# Estimates from a network trained on simulations for possibly hypothetical materials (not first-principles results)

## Sr-terminated SrZrO3 (010) (orthorhombic perovskite structure)–Tl (0001) interface
ML-r2SCAN+rVV10 results
remark: this method failed a lab check
work of interfacial separation per unit area: 0.6 J m⁻²

## CoSi (110) (FeSi structure)–Ag (111) interface
ML-r2SCAN+rVV10 results
remark: this method failed a lab check
work of interfacial separation per unit area: 2.1 J m⁻²

## YF3 (001) (β-YF3 structure)–V (110) interface
ML-r2SCAN+rVV10 results
remark: this method failed a lab check
work of interfacial separation per unit area: 1.1 J m⁻²

## TaN-terminated Ta2N (10−11) (ε-Fe2N structure)–Ir (111) interface
ML-r2SCAN+rVV10 results
remark: this method failed a lab check
work of interfacial separation per unit area: 3.8 J m⁻²

## Ni(111) on TeO2(101) (paratellurite structure)
ML-r2SCAN+rVV10 results
remark: this method failed a lab check
work of interfacial separation per unit area: 1.2 J m⁻²

## K-terminated KMgF3 (001) (cubic perovskite structure)–TiN (001) interface
ML-r2SCAN+rVV10 results
remark: this method failed a lab check
work of interfacial separation per unit area: 0.3 J m⁻²

## ThO2 (110) (fluorite structure)–Na (110) interface
ML-r2SCAN+rVV10 results
remark: this method failed a lab check
work of interfacial separation per unit area: 0.8 J m⁻²

## C-terminated MoC (0001) (tungsten carbide structure)–Ir (001) interface
ML-r2SCAN+rVV10 results
remark: this method failed a lab check
work of interfacial separation per unit area: 6.4 J m⁻²